Estimates for ideal, clean interfaces

| Formula | Functional | Remark | Work per unit area to separate the interface into two free surfaces [J m-2] |
|---|---|---|---|
| Pm-3m HoTl(100) on I-42m Cu2WS4(001) | surrogate r2SCAN+rVV10 | this method failed a lab check: work of separation | 2.17 |
| P-62m palladium silicide (10-10)/Fm-3m niobium carbide (100) interface | surrogate r2SCAN+rVV10 | - | 2.22 |
| Cmcm CaAg(010)/Fm-3m PtSn2(110) interface | surrogate r2SCAN+rVV10 | - | 1.77 |
| Fd-3m YPt2(110)/P2_12_12_1 barium metasilicate (001) interface | surrogate r2SCAN+rVV10 | this method failed a lab check: work of separation | 0.92 |
| Pm-3m NiAl(110) on F-43m InSb(110) | surrogate r2SCAN+rVV10 | this method failed a lab check: work of separation | 1.31 |
| P-3m1 Ni2In3(0001)/Pm-3m TiRu(110) interface | surrogate r2SCAN+rVV10 | - | 2.77 |
| I4/mcm dinickel boride (110)/Pm-3m VTc(110) interface | surrogate r2SCAN+rVV10 | - | 4.79 |
| P63/mmc Pt2B(0001) on P-31c Ti6O(0001) | surrogate r2SCAN+rVV10 | - | 5.92 |
| R-3m PdCoO2(01-12)/P-1 CaGe2O5(010) interface | surrogate r2SCAN+rVV10 | this method failed a lab check: work of separation | 1.06 |
| I41/amd YSi2(001) on Pnma CuSbS2(001) | surrogate r2SCAN+rVV10 | this method failed a lab check: work of separation | 0.92 |
| I4/mcm pentatantalum trisilicide (110)/Pm-3m FeNi3(110) interface | surrogate r2SCAN+rVV10 | - | 5.2 |
| Pm-3m SrMg(110)/R3m IGZO(11-20) interface | surrogate r2SCAN+rVV10 | this method failed a lab check: work of separation | 2.31 |